La$_{4}$GeS$_{2}$ (space group Cmcm, orthorhombic) by ML-r2SCAN → imaginary part of the dielectric constant at a wavelength of 633 nm 10
Bi$_{3}$MnTiZr$_{4}$ (space group F$\bar{4}$3m, cubic) by ML-r2SCAN → imaginary part of the dielectric constant at a wavelength of 633 nm 19
TaW$_{3}$ (space group Immm, orthorhombic) by ML-r2SCAN → imaginary part of the dielectric constant at a wavelength of 633 nm 24
Ag$_{6}$SeF$_{5}$ (space group I4/m, tetragonal) by ML-r2SCAN → imaginary part of the dielectric constant at a wavelength of 633 nm 2
La$_{8}$SiBi$_{3}$Te$_{4}$ (space group R$\bar{3}$m, rhombohedral) by ML-r2SCAN+rVV10 → imaginary part of the dielectric constant at a wavelength of 633 nm 7
Ag$_{2}$Y$_{3}$ (space group I4/mmm, tetragonal) by ML-r2SCAN → imaginary part of the dielectric constant at a wavelength of 633 nm 10
Au$_{4}$Ir$_{2}$Ni$_{3}$Al$_{5}$Be$_{2}$ (space group R$\bar{3}$m, rhombohedral) by ML-r2SCAN → imaginary part of the dielectric constant at a wavelength of 633 nm 16
Sn$_{2}$Pt$_{5}$Sb$_{2}$ (space group C2/m, monoclinic) by ML-r2SCAN+rVV10 → imaginary part of the dielectric constant at a wavelength of 633 nm 20
AlFe16Ni20Ge3 (space group Pm) by ML-r2SCAN → imaginary part of the dielectric constant at a wavelength of 633 nm 24
BaSrB$_{5}$Ru$_{3}$ (space group Amm2, orthorhombic) by ML-r2SCAN → imaginary part of the dielectric constant at a wavelength of 633 nm 13
ZrZnSi3Ag2 (space group R3m) by ML-r2SCAN → imaginary part of the dielectric constant at a wavelength of 633 nm 23
Zn$_{5}$FeSr (space group P4/mmm, tetragonal) by ML-r2SCAN → imaginary part of the dielectric constant at a wavelength of 633 nm 22
AgSnAs (space group Imm2, orthorhombic) by ML-r2SCAN+rVV10 → imaginary part of the dielectric constant at a wavelength of 633 nm 22
AlZn$_{3}$Ga$_{4}$La$_{2}$ (space group P$\bar{4}$m2, tetragonal) by ML-r2SCAN → imaginary part of the dielectric constant at a wavelength of 633 nm 28
WTc$_{4}$Ta$_{5}$ (space group P4/mmm, tetragonal) by ML-r2SCAN → imaginary part of the dielectric constant at a wavelength of 633 nm 29
Zn$_{12}$Cu$_{5}$Ba$_{2}$ (space group R$\bar{3}$m, rhombohedral) by ML-r2SCAN → imaginary part of the dielectric constant at a wavelength of 633 nm 19
Co$_{2}$V$_{2}$Sr (space group I4/mmm, tetragonal) by ML-r2SCAN → imaginary part of the dielectric constant at a wavelength of 633 nm 21
Zr$_{2}$TiBaP$_{4}$ (space group P2/m, monoclinic) by ML-r2SCAN → imaginary part of the dielectric constant at a wavelength of 633 nm 11
RuNi$_{3}$Sb$_{3}$ (space group P6$_{3}$/mmc, hexagonal) by ML-r2SCAN → imaginary part of the dielectric constant at a wavelength of 633 nm 17
Ag$_{4}$CaGe (space group Pmm2, orthorhombic) by ML-r2SCAN → imaginary part of the dielectric constant at a wavelength of 633 nm 19
VZrS$_{4}$ (space group P2/m, monoclinic) by ML-r2SCAN+rVV10 → imaginary part of the dielectric constant at a wavelength of 633 nm 10
ZnBMo$_{4}$Se$_{4}$S$_{4}$ (space group P4mm, tetragonal) by ML-r2SCAN → imaginary part of the dielectric constant at a wavelength of 633 nm 7
Rh$_{2}$In$_{2}$VAlTi (space group R3m, rhombohedral) by ML-r2SCAN → imaginary part of the dielectric constant at a wavelength of 633 nm 27
Sn$_{2}$AuCuCa (space group I$\bar{4}$m2, tetragonal) by ML-r2SCAN → imaginary part of the dielectric constant at a wavelength of 633 nm 12
Ga$_{3}$La$_{16}$P$_{15}$ (space group P6$_{3}$/mmc, hexagonal) by ML-r2SCAN+rVV10 → imaginary part of the dielectric constant at a wavelength of 633 nm 7
AuCuCaP (space group P4/nmm, tetragonal) by ML-r2SCAN → imaginary part of the dielectric constant at a wavelength of 633 nm 9
SnCu$_{2}$YSi (space group P4/nmm, tetragonal) by ML-r2SCAN → imaginary part of the dielectric constant at a wavelength of 633 nm 20
Ga$_{3}$Cu$_{3}$Pd$_{2}$ (space group Pmmm, orthorhombic) by ML-r2SCAN → imaginary part of the dielectric constant at a wavelength of 633 nm 12
NbTm (space group Pm$\bar{3}$m, cubic) by ML-r2SCAN → imaginary part of the dielectric constant at a wavelength of 633 nm 17
AuLa$_{4}$O$_{2}$S (space group P2/m, monoclinic) by ML-r2SCAN+rVV10 → imaginary part of the dielectric constant at a wavelength of 633 nm 5
Ni$_{5}$Mg$_{2}$PrP$_{5}$ (space group P4/mnc, tetragonal) by ML-r2SCAN → imaginary part of the dielectric constant at a wavelength of 633 nm 13
Zn$_{8}$Ir$_{3}$ (space group C2/m, monoclinic) by ML-r2SCAN → imaginary part of the dielectric constant at a wavelength of 633 nm 17